Surrogate-model predictions

At the estimated r2SCAN+rVV10 level, Pnma Ni2Si(001) on I4/mmm Ca4Bi2O(001) (remark: this method failed a lab check: work of separation) shows a work per unit area to separate the interface into two free surfaces of 1.72 J m-2.